These calculated values have been blurred a little, so none is exact

formula	symmetry	case	theory	remark	result
HfO2	Pca21	V_O vacancy beside a F atom occupying an O site	approximate HSE06	-	charge-conserving binding energy for F_O(+1) + v_O(-1) → F_O–v_O(0) 0.27 eV
fluorite-type CaF2	-	interstitial vanadium diffusion, q=+3, unpaired electrons: 2	approximate HSE06	r2SCAN's barrier changed by -0.44 eV from the smaller supercell to the larger, so it may not be converged in the cell's size	migration barrier (in all three dimensions) 2.74 eV
zinc-blende ZnSe	-	N on Se's site next to a vacancy of Zn	approximate HSE06	N_Se–v_Zn can rearrange into a lower defect	defect-pair binding energy for N_Se(-1) + v_Zn(-2) → N_Se–v_Zn(-3) -1.82 eV
4H-SiC	P63mc	B_C substitutional defect and one Mg atom in place of a host Si atom on neighbouring sites	approximate HSE06	B_C–Mg_Si can rearrange into a lower defect	neutral binding energy 1.18 eV